Estimates from a network trained on simulations for known or invented materials.

According to ML-r2SCAN+rVV10 with HSE06 band edges, Fm-3m Ag(111) on P2/c LaNbS4(001) (remark: this method failed a lab check) has an n-type SBH of 0.09 eV.
At the ML-r2SCAN+rVV10 with HSE06 band edges level, a hexagonal NbN (10-11) contact on SrBi₂Ta₂O₉ (100) (remark: this method failed a lab check) shows an n-type SBH of 0.78 eV.
At the ML-r2SCAN+rVV10 with HSE06 band edges level, Cmcm YGe3(021) on P42/mnm GeO2(100) (remark: this method failed a lab check) shows an n-type SBH of -0.04 eV.
At the ML-r2SCAN+rVV10 with HSE06 band edges level, a ZrN (100) contact on Li₂CeN₂ (0001) (remark: this method failed a lab check) shows an n-type SBH of 0.54 eV.
According to ML-r2SCAN+rVV10 with HSE06 band edges, an AlB₂ (10-12) contact on Ge₂As₂Te₅ (0001) (remark: this method failed a lab check) has an n-type SBH of 0.04 eV.
According to ML-r2SCAN+rVV10 with HSE06 band edges, a Bi₂Ru₂O₇ (100) contact on La₂O₂S (0001) (remark: this method failed a lab check) has an n-type SBH of 2.31 eV.
According to ML-r2SCAN+rVV10 with HSE06 band edges, a TmMg (110) contact on Ge₄As₂Te₇ (0001) (remark: this method failed a lab check; 4f levels left out) has an n-type SBH of 0.01 eV.
According to ML-r2SCAN+rVV10 with HSE06 band edges, a HfSiS (001) contact on tetragonal GeO₂ (100) (remark: this method failed a lab check) has an n-type SBH of -0.11 eV.
According to ML-r2SCAN+rVV10 with HSE06 band edges, I4/mcm CuAl2(101) on I-42d CuGaTe2(110) (remark: this method failed a lab check) has an n-type SBH of 0.65 eV.
At the ML-r2SCAN+rVV10 with HSE06 band edges level, P63/mmc Nb4AlC3(0001) on Cc Cu2SiS3(010) (remark: this method failed a lab check) shows an n-type SBH of 1.17 eV.
At the ML-r2SCAN+rVV10 with HSE06 band edges level, a TiN (100) contact on ScAl₃C₃ (0001) (remark: this method failed a lab check) shows an n-type SBH of 0.78 eV.
At the ML-r2SCAN+rVV10 with HSE06 band edges level, a Co₂FeAl (111) contact on RbHoS₂ (10-14) (remark: this method failed a lab check; 4f levels left out) shows an n-type SBH of 0.66 eV.
At the ML-r2SCAN+rVV10 with HSE06 band edges level, a Pd (111) contact on Pb₂ZrTiO₆ (100) [perovskite (110)] (remark: this method failed a lab check) shows an n-type SBH of 1.52 eV.
According to ML-r2SCAN+rVV10 with HSE06 band edges, an InTe (100) contact on AlGaAs₂ (100) [zincblende (110)] (remark: this method failed a lab check) has an n-type SBH of 1.08 eV.
According to ML-r2SCAN+rVV10 with HSE06 band edges, a Cr (100) contact on Pr₂O₂Te (103) (remark: this method failed a lab check; 4f levels left out) has an n-type SBH of 0.54 eV.
According to ML-r2SCAN+rVV10 with HSE06 band edges, a hexagonal Co (0001) contact on Sr₂GeSe₄ (100) (remark: this method failed a lab check) has an n-type SBH of 0.59 eV.